Calculated results with some random noise added

approximate HSE06 run on B4 ZnO, nearest-neighbor pair of a S_O substitution and lithium in place of one zinc atom (remark: Li_Zn–S_O(+3) has rearranged away from the named sites; Li_Zn–S_O(+3) may not be converged) finished: transition level below conduction band (+3/+1) = 2.43 eV
approximate HSE06 run on wurtzite GaN, 1NN complex of the Li interstitial with Mn on the Ga sublattice finished: transition level below conduction band (+2/+1) = 2.8 eV